Estimated by a model fitted to DFT

Crystal & Space group & System & Functional & Result \\
\hline
2H-AlN & - & Al monovacancy adjacent to Mn incorporated on the Al sublattice & estimated HSE06 & binding energy (energy cost of separating the pair) for Mn$_\text{Al}^{+}$ + V$_\text{Al}^{+}$ → (Mn$_\text{Al}$-V$_\text{Al}$)$^{2+}$ 0.38 eV \\
Al$_2$O$_3$ & C2/m & Ni hopping between interstitial positions, θ-phase, 1+ charge state & ML-estimated r2SCAN & migration barrier 0.15 eV \\